Machine-learning estimates, not calculations

ZnIn₂Se₄(100)/LaN(100) / ML-estimated r2SCAN+rVV10 / work per unit area to separate the interface into two free surfaces: 0.52 J/m2
YH₂(110)/NdGa₂(0001) / ML-estimated r2SCAN+rVV10 / work per unit area to separate the interface into two free surfaces: 1.87 J/m2
Ta₄AlC₃(0001)/Hf₃Te₂(001) / ML-estimated r2SCAN+rVV10 / work per unit area to separate the interface into two free surfaces: 1.64 J/m2
Ir(111)/Zr₃O(101̄1) / ML-estimated r2SCAN+rVV10 / work per unit area to separate the interface into two free surfaces: 4.78 J/m2